Estimated by a model fitted to DFT

When the Cl-P pair (Cl_N–P_N) in c-boron nitride is calculated with ML-estimated HSE, the binding energy Eb ((Cl_N–P_N)^{2+} from Cl_N^{2+} + P_N^{0}, positive if bound) is -0.11 eV.
We ran surrogate HSE on the Ag-B pair (Ag_Mo–B_Mo) in 2H-moly disulfide and found that its binding energy Eb ((Ag_Mo–B_Mo)^{3-} from Ag_Mo^{-} + B_Mo^{2-}, positive if bound) is 0.29 eV.